Surrogate-model predictions

compound	method	remark	separation work [J m⁻²]
film of hexagonal Re(0001) on trigonal Te(10-10)	surrogate r2SCAN+rVV10	this method failed a lab check: work of separation	2.55
film of D0a TaNi3(100) on orthorhombic YFeO3(110)	surrogate r2SCAN+rVV10	this method failed a lab check: work of separation	2.81